| Crystal | Symmetry | Case | Theory | Remark | Charge-state transition level (0/-) referenced to the VBM [eV] |
|---|---|---|---|---|---|
| Ag2BeSiS4 | I-4 | N on S's site | ML-HSE06 | further charges may be stable | 0.46 |
| monoclinic W₂HgSmO₈ | P2₁ | point defect N_O | ML-HSE06 | further charges may be stable; 4f levels left out | 1.20 |
| rhombohedral SrYPO | R3̄m | point defect V_Y | ML-HSE06 | further charges may be stable | 0.34 |
| tetragonal Mg₃BaGeN₄ | I4₁/a | point defect Li_Ba | ML-DD-RSH-CAM | further charges may be stable | 0.79 |
| trigonal Mg₂BaAs₂ | P3̄m1 | point defect Ni_As | ML-HSE06 | further charges may be stable | 0.81 |
| triclinic TaZr₂C₃O₁₂ | P1̄ | point defect Al_C | ML-DD-RSH-CAM | further charges may be stable | 2.09 |
| orthorhombic Si₂CN₄ | Aea2 | point defect P_Si | ML-HSE06 | further charges may be stable | 3.90 |
| orthorhombic AgSb | Pbca | point defect V_Ag | ML-HSE06 | further charges may be stable | 0.00 |
| orthorhombic yttrium orthovanadate | Cmcm | point defect Si_V | ML-HSE06 | further charges may be stable | 1.19 |
| trigonal CuLu₃O₅ | P31m | point defect C_O | ML-r2SCAN with HSE06 band edges | further charges may be stable | 1.79 |
| orthorhombic Zn₂PdS₃ | Fdd2 | point defect V_Pd | ML-r2SCAN with HSE06 band edges | further charges may be stable | 0.61 |
| orthorhombic BaTeS₃ | Pnma | point defect Sᵢ | ML-r2SCAN+rVV10 with HSE06 band edges | further charges may be stable | 1.86 |
| Sr2BTaO6 | C2/m | Sr on B's site | ML-HSE06 | further charges may be stable | 1.08 |
| cubic WSnCu₆S₈ | F4̄3m | point defect Ta_W | ML-r2SCAN with HSE06 band edges | further charges may be stable | 0.20 |
| tetragonal FeAlTa₂Ba₂O₁₀ | I4/m | point defect Ta_Al | ML-HSE06 | further charges may be stable | 3.83 |
| tetragonal BiCa₄AsO | I4mm | point defect V_Bi | ML-r2SCAN with HSE06 band edges | further charges may be stable | 1.89 |
| cubic ordered Mg₀.₂₅Cd₀.₇₅S | P4̄3m | point defect Cd_S | ML-HSE06 | further charges may be stable | 2.87 |
| BeSe | F-43m | Cu on Be's site | ML-HSE06 | further charges may be stable | 1.23 |
| tetragonal ordered In₀.₅Al₀.₅P | P4̄m2 | point defect Mg_In | ML-r2SCAN with HSE06 band edges | further charges may be stable | 0.05 |
| Cu2ZnSnS4 | Pmn21 | Ru on Sn's site | ML-r2SCAN with HSE06 band edges | further charges may be stable | 0.84 |
| Li7TaO6 | R3 | W on Ta's site | ML-r2SCAN with HSE06 band edges | further charges may be stable | 4.76 |
| orthorhombic lanthanum yttrium oxide | Pnma | point defect C_O | ML-r2SCAN with HSE06 band edges | further charges may be stable | 3.18 |
| monoclinic Al₂Te₅ | C2/m | point defect Sb_Te | ML-DD-RSH-CAM | further charges may be stable | 0.80 |
| rhombohedral BeGd₆I₁₂ | R3̄ | point defect Iᵢ | ML-DD-RSH-CAM | further charges may be stable | 0.84 |
| tetragonal SnBeK₂Se₄ | I4̄ | point defect Sb_Sn | ML-HSE06 | further charges may be stable | 1.75 |
| monoclinic SrAs₂ | Pc | point defect Si_As | ML-HSE06 | further charges may be stable | 0.30 |
| cubic ULi₃N₃ | Pm3̄m | point defect Fe_Li | ML-r2SCAN with HSE06 band edges | further charges may be stable | 1.83 |
| trigonal HgTeS₃ | P3₁ | point defect V_Hg | ML-DD-RSH-CAM | further charges may be stable | 0.84 |
| orthorhombic calcium azide | Fddd | point defect Hᵢ | ML-HSE06 | further charges may be stable | 2.92 |
| monoclinic Zn₃Se₂S | Cc | point defect P_S | ML-r2SCAN with HSE06 band edges | further charges may be stable | 0.51 |
| monoclinic AgLaMgTe₃ | P2₁/m | point defect Mg_La | ML-r2SCAN+rVV10 with HSE06 band edges | further charges may be stable | 0.03 |
| cubic Be₄P₆N₁₂S | I4̄3m | point defect N_S | ML-HSE06 | further charges may be stable | 1.47 |